Machine-learning estimates, not calculations

We ran ML-predicted r2SCAN+rVV10 on LaZn₅(0001)/SrMg₂Bi₂(0001) (remark: this method failed a lab check: work of separation) and found that its ideal work of separation is 1.44 J/m2.
When trigonal GeO₂(101̄0)/rhombohedral Ga₂O₃(0001) is calculated with ML-predicted r2SCAN+rVV10, the ideal work of separation is 1.61 J/m2.
We ran ML-predicted r2SCAN+rVV10 on Zr₃AlN(001)/hexagonal NbN(101̄0) and found that its ideal work of separation is 3.28 J/m2.
When R-3m RbTmS2(0001) on R-3m Al4C3(0001) is calculated with ML-predicted r2SCAN+rVV10, the ideal work of separation is 0.21 J/m2.
When Ta₂Se₃(101̄)/InP(110) is calculated with ML-predicted r2SCAN+rVV10 (remark: this method failed a lab check: work of separation), the ideal work of separation is 0.33 J/m2.
When Ag₃Sn(100)/CuInO₂(011̄2) is calculated with ML-predicted r2SCAN+rVV10 (remark: this method failed a lab check: work of separation), the ideal work of separation is 0.96 J/m2.
We ran ML-predicted r2SCAN+rVV10 on R-3c RhF3(10-14) on P4mm BaTiO3(110) and found that its ideal work of separation is 2.33 J/m2.
When HoHg(100)/V₃Sn(100) is calculated with ML-predicted r2SCAN+rVV10, the ideal work of separation is 3.12 J/m2.
We ran ML-predicted r2SCAN+rVV10 on NbRh₃(111)/Sr₃P₂O₈(0001) (remark: this method failed a lab check: work of separation) and found that its ideal work of separation is 0.94 J/m2.
We ran ML-predicted r2SCAN+rVV10 on hexagonal C(0001)/cubic GeTe(111) (remark: this method failed a lab check: work of separation) and found that its ideal work of separation is 0.28 J/m2.
We ran ML-predicted r2SCAN+rVV10 on PdAs₂(100)/BaPbO₃(121) (remark: this method failed a lab check: work of separation) and found that its ideal work of separation is 1.48 J/m2.
We ran ML-predicted r2SCAN+rVV10 on P4/nmm ZrSiSe(001) on Imm2 Cu2GeTe3(010) and found that its ideal work of separation is 0.27 J/m2.
We ran ML-predicted r2SCAN+rVV10 on CdGeAs₂(100)/AgIn₅Se₈(001) and found that its ideal work of separation is 0.45 J/m2.
We ran ML-predicted r2SCAN+rVV10 on Sn(100) on N-ended Ti3AlN(001) (antiperovskite structure) (remark: this method has passed no lab check, and failed one on pairs that react) and found that its ideal work of separation is 2.01 J/m2.
When ThTe(110)/CaZn₂P₂(0001) is calculated with ML-predicted r2SCAN+rVV10 (remark: this method failed a lab check: work of separation), the ideal work of separation is 1.08 J/m2.
When WP₂(010)/PbSe(100) is calculated with ML-predicted r2SCAN+rVV10 (remark: this method failed a lab check: work of separation), the ideal work of separation is 0.53 J/m2.
When Be(0001)/Ti₂InN(0001) is calculated with ML-predicted r2SCAN+rVV10, the ideal work of separation is 4.46 J/m2.
We ran ML-predicted r2SCAN+rVV10 on I4/mmm Mn2Au(001) on Cmcm Pd3S(001) and found that its ideal work of separation is 3.22 J/m2.
We ran ML-predicted r2SCAN+rVV10 on YGe₃(010)/LaRu₂(100) and found that its ideal work of separation is 3.69 J/m2.
When Pm-3n Mo3Si(100) on R-3m PtCoO2(0001) is calculated with ML-predicted r2SCAN+rVV10, the ideal work of separation is 6.16 J/m2.
We ran ML-predicted r2SCAN+rVV10 on BiTi₈O₇(010)/Ba₃GeO(010) (remark: this method failed a lab check: work of separation) and found that its ideal work of separation is 1.13 J/m2.
When HoTl(111)/CrBr₃(0001) is calculated with ML-predicted r2SCAN+rVV10 (remark: this method failed a lab check: work of separation), the ideal work of separation is 1 J/m2.
We ran ML-predicted r2SCAN+rVV10 on Cd(0001)/Rb₂Se₃(010) (remark: this method failed a lab check: work of separation) and found that its ideal work of separation is 0.39 J/m2.
We ran ML-predicted r2SCAN+rVV10 on I4/mcm Ta2B(001) on P63/mmc PdTe(10-10) and found that its ideal work of separation is 3.06 J/m2.
We ran ML-predicted r2SCAN+rVV10 on P-3m1 SrMg2Sb2(0001) on R-3m MgB9N(0001) and found that its ideal work of separation is 1.01 J/m2.
When P63/mmc Ti2AlN(0001) on C2/m MnPS3(001) is calculated with ML-predicted r2SCAN+rVV10 (remark: this method failed a lab check: work of separation), the ideal work of separation is 3.4 J/m2.
When Ni₃S₂(011̄2)/Ge(110) is calculated with ML-predicted r2SCAN+rVV10 (remark: this method failed a lab check: work of separation), the ideal work of separation is 2.42 J/m2.
When Rh(111) bonded to Si-terminated Ti₃SiC₂(0001) is calculated with ML-predicted r2SCAN+rVV10 (remark: this method has passed no lab check, and failed one on pairs that react), the ideal work of separation is 5.24 J/m2.
We ran ML-predicted r2SCAN+rVV10 on HfGeTe₄(010)/Cu₂GeSe₃(010) and found that its ideal work of separation is 0.33 J/m2.
We ran ML-predicted r2SCAN+rVV10 on VNi₃(101)/HfN(100) and found that its ideal work of separation is 3.58 J/m2.
When Fm-3m ScS(100) on P63/mmc LiO(0001) is calculated with ML-predicted r2SCAN+rVV10 (remark: this method failed a lab check: work of separation), the ideal work of separation is 0.84 J/m2.
We ran ML-predicted r2SCAN+rVV10 on Pnma SrCO3(001) on Cm InGa3N4(010) [wurtzite (11-20)] and found that its ideal work of separation is 1.05 J/m2.